Surrogate-model predictions

Fm-3m Al(111) on R-3m PdCoO2(01-15) | estimated r²SCAN+rVV10 | ideal work of separation 3.93 J/m2
C2/m NbSb2(001) on P4/mmm PdHg(101) | estimated r²SCAN+rVV10 | ideal work of separation 2.21 J/m2